These calculated values have been blurred a little, so none is exact

[approximate HSE06] Si-I, substitutional As dopant complexed with a substitutional As dopant: complex binding energy for As(Si)• + As(Si)• ⇌ (As(Si)-As(Si))•• (energy released on pairing) = -0.67 eV
[approximate r2SCAN] Ru (space group P6_3/mmc, No. 194), vacancy-assisted diffusion of substitutional Nb on Ru sites, hcp: migration barrier for 3D diffusion = 2.26 eV
[approximate HSE06] zinc-blende InP (space group F-43m), C on P's site next to P on In's site: complex binding energy for C(P)′ + P(In)• ⇌ (C(P)-P(In))× (energy released on pairing) = 0.77 eV
[approximate HSE06] alpha-quartz SiO2, As atom occupying a Si lattice site complexed with an O interstitial: complex binding energy for neutral defects (energy released on pairing) = 2.05 eV
[approximate HSE06] α-Al2O3, C atom occupying an O lattice site complexed with a F atom occupying an O lattice site: complex binding energy for C(O)•• + F(O)• ⇌ (C(O)-F(O))••• (energy released on pairing) = -0.73 eV
[approximate HSE06] hafnium oxide (HfO2) (space group Pca2_1, No. 29), Y atom occupying a Hf lattice site complexed with an Y atom occupying a Hf lattice site (remark: the host may rearrange around Y_Hf–Y_Hf(+1)): (+/0) charge transition level below the CBM = 5.62 eV
[approximate HSE06] hexagonal GaN, Si atom occupying a Ga lattice site complexed with a Ga vacancy: complex binding energy for neutral defects (energy released on pairing) = 2.33 eV
[approximate r2SCAN] gallium arsenide (GaAs) (space group F-43m, No. 216), vacancy-assisted diffusion of substitutional B on Ga sites, zinc-blende, triply negative: migration barrier for 3D diffusion = 2.91 eV
[approximate HSE06] indium gallium zinc oxide (InGaZnO4) (space group P2/m, No. 10), Zn vacancy complexed with a H interstitial defect, an ordered alloy (remark: the host may rearrange around v_Zn(0)): complex binding energy for neutral defects (energy released on pairing) = 3.87 eV
[approximate r2SCAN] SiC (space group F-43m, No. 216), interstitial N diffusion, 3C, singly positive, unpaired electrons: 2 (remark: If the spin changes on the way, to 0 unpaired electrons, the barrier in r2SCAN could be as low as 1.42 eV; If the spin changes on the way, to 0 unpaired electrons, the barrier in HSE06 could be as low as 1.19 eV): migration barrier for 3D diffusion = 2.72 eV
[approximate HSE06] C (space group Fd-3m, No. 227), substitutional P dopant complexed with a substitutional P dopant (remark: P_C–P_C(0) has rearranged away from the named sites; the host may rearrange around P_C–P_C(0); P_C–P_C(-1) has rearranged away from the named sites; the host may rearrange around P_C–P_C(-1)): (0/−) charge transition level above the VBM = 3.69 eV
[approximate HSE06] TiO2 (space group P42/mnm), Mo migration by the interstitial mechanism, rutile, charge +6 (remark: r2SCAN's barrier changed by +0.97 eV from the smaller supercell to the larger, so it may not be converged in the cell's size): Em along [1 -1 0] = 1.17 eV
[approximate HSE06] zinc-blende BN, C atom occupying a B lattice site complexed with a B vacancy: (+/0) charge transition level above the VBM = 1.1 eV
[approximate r2SCAN] tungsten sulfide (WS2) (space group P6_3/mmc, No. 194), interstitial B diffusion, bulk 2H, singly negative: migration barrier in the (0 0 1) plane = 1.54 eV
[approximate HSE06] β-Si3N4, B atom occupying a Si lattice site complexed with a C atom occupying a Si lattice site: (2−/3−) charge transition level above the VBM = 4.45 eV
[approximate r2SCAN] tin oxide (SnO2) (space group P4_2/mnm, No. 136), interstitial Ag diffusion, rutile, doubly positive, unpaired electrons: 1: Em along [0 0 1] = 0.63 eV